Estimated by a model fitted to DFT

| Formula | Method | Remark | Work of separation [J/m²] |
|---|---|---|---|
| I41/amd Sn(101) on Pnma Pt2Ge3(201) | ML-r2SCAN+rVV10 | - | 1.53 |
| Ag (110) on a Nb5B6 (010) substrate | ML-r2SCAN+rVV10 | - | 2.75 |
| Hf (10-10) on a FeCo (110) substrate | ML-r2SCAN+rVV10 | - | 4.25 |
| YGe (010) on an YOF (0001) substrate | ML-r2SCAN+rVV10 | this method failed a lab check: work of separation | 0.75 |
| Ta2Se3 (10-1) on a NiTe2 (0001) substrate | ML-r2SCAN+rVV10 | - | 0.41 |
| ZrSi2 (010) on a NbRuSb (110) substrate | ML-r2SCAN+rVV10 | this method failed a lab check: work of separation | 3.27 |
| ZnSe2 (110) on a LiO (10-12) substrate | ML-r2SCAN+rVV10 | - | 0.54 |
| BaSb2O6 (11-20) on a RbN3 (112) substrate | ML-r2SCAN+rVV10 | - | 0.72 |
| P4/mmm FePd(101) on P63/mmc Ti2GaC(0001) | ML-r2SCAN+rVV10 | - | 4.63 |
| MoB (001) on an IrGe4 (10-10) substrate | ML-r2SCAN+rVV10 | - | 2.62 |
| P63mc BeO(11-20) on Pmmn CrSBr(001) | ML-r2SCAN+rVV10 | - | 0.24 |
| NdTe (100) on a SiO2 (110) [I-42d] substrate | ML-r2SCAN+rVV10 | this method failed a lab check: work of separation | 1.6 |